Estimates for ideal, clean interfaces

compound & theory & remark & result \\
\hline
fcc Pt(100) on cubic ZnSe(110) & surrogate r2SCAN+rVV10 & this method failed a lab check: work of separation & work of separation per unit area 2.12 J/m2 \\
hexagonal NbSi$_2$(0001) on rhombohedral KDyS$_2$(10$\bar{1}$4) & surrogate r2SCAN+rVV10 & this method failed a lab check: work of separation & work of separation per unit area 0.93 J/m2 \\
Fm-3m SrO(100) on Fm-3m CaO(100) & surrogate r2SCAN+rVV10 & - & work of separation per unit area 0.55 J/m2 \\
cubic ZrRu(100) on cubic RuSi(100) & surrogate r2SCAN+rVV10 & this method failed a lab check: work of separation & work of separation per unit area 4.83 J/m2 \\
Fm-3m ZrB12(100) on Pmc21 AlGaN2(100) [wurtzite (11-20)] & surrogate r2SCAN+rVV10 & this method failed a lab check: work of separation & work of separation per unit area 3.45 J/m2 \\
tetragonal TiH$_2$(112) on orthorhombic CoGe$_2$(201) & surrogate r2SCAN+rVV10 & - & work of separation per unit area 2.09 J/m2 \\
Al(001)/N-terminated tungsten carbide-type TaN(10$\bar{1}$2) & surrogate r2SCAN+rVV10 & this method has passed no lab check, and failed one on pairs that react & interface separation energy 2.56 J/m2 \\
cubic ScPt$_3$(110) on spinel ZnAl$_2$S$_4$(110) & surrogate r2SCAN+rVV10 & this method failed a lab check: work of separation & work of separation per unit area 1.77 J/m2 \\